orthorhombic Mg₄Ti₂In₃Ni₇ (Pmn2₁) was studied in ML-r²SCAN, where its estimated band-gap energy equals 0.00 eV.

Zr3Ni on amorphous HfO2 was studied in ML-r²SCAN (remark: a learned potential made the glass; this method failed a lab check), where its effective workfunction Φ_eff equals 3.50 eV.

Within ML-r2SCAN+U, monoclinic Sr₃Co₂O₆ (C2/c) is found to have a conduction-band effective mass of 12.9 m_0.

Within ML-r2SCAN+rVV10, Ga–Ge–Te–Se glass (25 at.% Ga, 16 at.% Ge, 27 at.% Te and 32 at.% Se) (remark: a learned potential made the glass) is found to have a Young modulus of 29.1 GPa.